Surrogate-model predictions

{"formula": "TiGa3(001) [I4/mmm] covered by WC(10-10) [P-6m2]", "xc": "estimated r²SCAN+rVV10", "work of separation [J/m²]": 4}
{"formula": "Pm-3m ScPd3(110) on Pmmn RuB2(110)", "xc": "estimated r²SCAN+rVV10", "work of separation [J/m²]": 3.8}
{"formula": "Cmcm Pd3S(001) on P6/mmm NbB2(10-11)", "xc": "estimated r²SCAN+rVV10", "work of separation [J/m²]": 3}
{"formula": "LaAlO3(10-14) [R-3c] covered by AlP(110) [F-43m]", "xc": "estimated r²SCAN+rVV10", "work of separation [J/m²]": 2.4}
{"formula": "Cu3VSe4(110) [P-43m] covered by Ba3As2O8(01-12) [R-3m]", "xc": "estimated r²SCAN+rVV10", "work of separation [J/m²]": 1}
{"formula": "P4/mcc NbTe4(110) on I4/mmm Ca4Sb2O(001)", "xc": "estimated r²SCAN+rVV10", "remark": "this method failed a lab check: work of separation", "work of separation [J/m²]": 0.4}
{"formula": "AlAs(100) [F-43m] covered by CoGe(001) [C2/m]", "xc": "estimated r²SCAN+rVV10", "remark": "this method failed a lab check: work of separation", "work of separation [J/m²]": 2.7}
{"formula": "InGaSb2(112) [P-4m2] [zincblende (110)] covered by Ni3P(110) [I-4]", "xc": "estimated r²SCAN+rVV10", "remark": "this method failed a lab check: work of separation", "work of separation [J/m²]": 1.4}